# Surrogate-model predictions for materials that may not exist (not calculations)

| formula | space group | method | Pugh's ratio B/G |
|---|---|---|---|
| Y6Ge3PoS2 | C2/m | ML-r2SCAN meta-GGA | 1.51 |
| Hf3Mn25Ga2Pt20 | P4/mmm | ML-r2SCAN meta-GGA | 2.10 |
| LaLi6As3 | No. 186 | ML-r2SCAN meta-GGA | 1.34 |
| ZrTmC | No. 191 | ML-r2SCAN meta-GGA | 1.84 |
| Ir3Zn3Ga | Imm2 | ML-r2SCAN meta-GGA | 2.50 |
| ZnIn2Ca8 | No. 12 | ML-r2SCAN meta-GGA | 1.51 |
| Rh4Pd5Sn4Ga2La2 | No. 160 | ML-r2SCAN meta-GGA | 3.44 |
| Ta2HfO | No. 131 | ML-r2SCAN meta-GGA | 2.19 |